Estimates, from a fitted model

# ML-estimated high-frequency permittivity; ML-estimated band gap [eV]; ML-estimated shear modulus [GPa]; ML-estimated bulk modulus K [GPa]; ML-estimated thermal conductivity [W/mK]
CoNi<sub>5</sub>O<sub>6</sub>, 5.1 3.7 87 188 13
Al<sub>3</sub>Ge<sub>3</sub>N<sub>7</sub>, 4.52 4.4 116 189 25
LuP0.96V0.04O4, 3.04 6.6 70 166 9
Bi<sub>2</sub>MnO<sub>4</sub>, 5.1 2.2 26.4 53 2.0
SbF<sub>5</sub>, 2.03 6.4 14.5 14.2 2.6
Ba2Mg2Bi12O22, 5.4 2.8 31.3 57 1.1
GeC, 7.3 2.6 164 198 536
Sr<sub>4</sub>Ge<sub>3</sub>O<sub>10</sub>, 3.16 4.6 48.0 96 2.9
F<sub>0.82</sub>Se<sub>0.18</sub>, 2.30 5.8 6.2 10.2 1.1
Sc<sub>2</sub>Mn<sub>2</sub>Ga<sub>2</sub>SnS<sub>10</sub>, 6.2 1.9 25.3 61 2.0
ZnTcP3, 14.9 0.9 83 133 6.4
Cu<sub>2</sub>ZnSnS<sub>0.3</sub>Se<sub>3.7</sub>, 8.8 1.0 25.2 63 2.6
Br<sub>3</sub>NaSr, 2.87 6.1 10.1 21.0 0.74
Ru<sub>0.6</sub>P<sub>0.4</sub>I<sub>3</sub>, 6.4 1.4 6.4 11.1 0.8
SrV<sub>4.8</sub>P<sub>1.2</sub>O<sub>11</sub>, 4.45 0.8 62 144 2.9
NaYAuF<sub>7</sub>, 2.23 3.6 19.6 38.8 1.2